Output of a DFT surrogate for possibly hypothetical materials (not simulated directly):

ML-r2SCAN+rVV10 with HSE06 band edges predicts that a film of Pm-3m ErMg(110) on Cmcm NaAlF4(010) (remark: this method failed a lab check; 4f levels left out) has a Schottky barrier Φn of 1.37 eV.
ML-r2SCAN+rVV10 with HSE06 band edges predicts that a film of Fm-3m Ag(111) on P3_121 GeO2(01-11), coincidence cell 3 (remark: this method failed a lab check) has a Schottky barrier Φn of 1.92 eV.
ML-r2SCAN+rVV10 with HSE06 band edges gives a film of P-31m Ta2N(0001) on Pnma YFeO3(110) (remark: this method failed a lab check) a Schottky barrier Φn of 0.97 eV.
ML-r2SCAN+rVV10 with HSE06 band edges gives Pm-3m ThTe(100) on Pnma SrCaSn(100) (remark: this method failed a lab check) a Schottky barrier Φn of 0.12 eV.